Estimates for ideal, clean interfaces

Calculations on P42/mnm MoO2(101) on C2/m NbSb2(20-1) with ML-predicted r2SCAN+rVV10 yield a work of separation per unit area of 1.2 J/m². Calculations on TiRe(111) [Pm3̄m] deposited on KF(100) [Fm3̄m] with ML-predicted r2SCAN+rVV10 (remark: this method failed a lab check: work of separation) yield a work of separation per unit area of 0.8 J/m².